Within ML-r2SCAN+U, LaMo3(BO3)4 (space group R32) is found to have an estimated dE_g/d ln V of -1.75 eV.
cubic AlIrMnTa (space group F-43m) was studied in ML-r²SCAN, where its estimated dE_g/d ln V equals 1.00 eV.
Within ML-r2SCAN+U, KLiMnO2 (space group Cccm) is found to have an estimated dE_g/d ln V of -3.55 eV.
Within ML-r²SCAN, orthorhombic GaCa4ON3 (space group Pbca) is found to have an estimated dE_g/d ln V of -4.10 eV.